# Output of a DFT surrogate

When SrMg2WN4 in Pmn21 is calculated with ML-r²SCAN, the thin-film piezo coefficient e31f (max.) is 0.93 C/m2. When As13P10Os2Rh3 in Cmm2 is calculated with ML-r²SCAN, the thin-film piezo coefficient e31f (max.) is 0.180 C/m2. We ran ML-r²SCAN on SrCaO2 in Pna21 and found that its thin-film piezo coefficient e31f (max.) is 2.07 C/m2. We ran ML-r2SCAN+rVV10 and r2SCAN on Ge2SeS in Pmc21 and found that its thin-film piezo coefficient e31f (max.) is 0.270 C/m2. We ran ML-r²SCAN on AcLuMgSnO6 in Imm2 and found that its thin-film piezo coefficient e31f (max.) is 0.54 C/m2. When Mg2SnO4 in P4122 is calculated with ML-r²SCAN, the thin-film piezo coefficient e31f (max.) is 0.0188 C/m2. When Sr12Al14O33 in P1 is calculated with ML-r²SCAN, the thin-film piezo coefficient e31f (max.) is 0.354 C/m2. When ThMg7W2N10 in Pmn21 is calculated with ML-r²SCAN, the thin-film piezo coefficient e31f (max.) is 1.11 C/m2. We ran ML-r²SCAN on Pb2ZrTiO6 in Cm and found that its thin-film piezo coefficient e31f (max.) is 8.4 C/m2. When CsHoSiS4 in P212121 is calculated with ML-r2SCAN+rVV10 and r2SCAN, the thin-film piezo coefficient e31f (max.) is 0.041 C/m2. When InTlTe3 in Cc is calculated with ML-r2SCAN+rVV10 and r2SCAN, the thin-film piezo coefficient e31f (max.) is 0.54 C/m2. When Ca3MgCdO5 in P1 is calculated with ML-r²SCAN, the thin-film piezo coefficient e31f (max.) is 0.68 C/m2. When Ag2HgSiO2S2 in C2 is calculated with ML-r²SCAN, the thin-film piezo coefficient e31f (max.) is 0.81 C/m2. When ZnAl2Te3Se in P1 is calculated with ML-r2SCAN+rVV10 and r2SCAN, the thin-film piezo coefficient e31f (max.) is 0.074 C/m2. When BeGaSnS4 in I-4 is calculated with ML-r²SCAN, the thin-film piezo coefficient e31f (max.) is 0.295 C/m2. When AuCl in F-43m is calculated with ML-r²SCAN, the thin-film piezo coefficient e31f (max.) is 0.334 C/m2.